compound & space group & method & result \\
\hline
Cr2FeC2 & Cmcm & ML-r2SCAN meta-GGA & plasma frequency 2.64 eV \\
NiRh3Pt4 & P3m1 & ML-r2SCAN meta-GGA & plasma frequency 6.15 eV \\
LaMn$_4$Al$_8$ & I4/mmm & ML-r2SCAN, from the Fermi surface & average plasma frequency ω$_p$ 2.55 eV \\
V4Ga3Al & P-6m2 & ML-r2SCAN meta-GGA & plasma frequency 2.54 eV \\